Estimated by a model fitted to DFT

Crystal  Functional  Remark  Work of separation [J/m²]
LaZn(110) (Pm-3m) on a Pd7Se2(001) (P21/c) substrate  ML-estimated r2SCAN+rVV10  -  3.2
P6/mmm LaGa2(10-11) on I4/mcm CoSn2(100)  ML-estimated r2SCAN+rVV10  -  1.85
ZrSi(010) (Cmcm) on a La2O3(0001) (P-3m1) substrate  ML-estimated r2SCAN+rVV10  this method failed a lab check: work of separation  1.2
ZrB12(110) (Fm-3m) on a Cs2ZrCl6(110) (Fm-3m) substrate  ML-estimated r2SCAN+rVV10  this method failed a lab check: work of separation  0.46